# Output of a DFT surrogate for materials that may not exist

Calculations on Al$_{3}$Ge (space group I4/mmm, tetragonal) with ML-DFT-r2SCAN yield an ω$_{p}$ of 9.91 eV. Calculations on La$_{9}$Y$_{6}$Rh$_{40}$Au$_{5}$ (space group I$\bar{4}$2d, tetragonal) with ML-DFT-r2SCAN yield an ω$_{p}$ of 2.40 eV. With ML-DFT-r2SCAN, we obtain for Pt2BiSb (space group P-6m2) an ω$_{p}$ of 6.52 eV. Calculations on Fe$_{8}$Cu$_{5}$Au$_{5}$ (space group Pma2, orthorhombic) with ML-DFT-r2SCAN yield an ω$_{p}$ of 5.28 eV.